{"formula": "SrGa₂O₄ (strontium gallate)", "sg": "No. 173", "xc": "ML-r2SCANh", "formation energy [eV/atom]": -2.46}